| crystal | symmetry | functional | static dielectric constant |
|---|---|---|---|
| MgAsS2Br | C2/m | ML-r2SCAN and r2SCAN+rVV10 | 16.2 |
| magnesium hexafluorostannate | R3̄ | ML-PBEsol+U | 5.01 |
| Ra₈Bi₄O₁₇ | Cm | ML-r2SCAN+rVV10 | 23.4 |
| TaMnSbO6 | Pbcn | ML-r2SCAN+U and HSE06 | 16.4 |
| Tl3FeI5 | I4/mcm | ML-r2SCAN+U+rVV10 and HSE06 | 17.6 |
| BaSr11Sc4O16F4 | P422 | ML-r2SCAN meta-GGA | 18.1 |
| C₆H₁₈N₈O₆S₂ | Pnma | ML-r2SCANh | 4.36 |
| RbBeScO₃ | P2₁/m | ML-r2SCAN meta-GGA | 11.2 |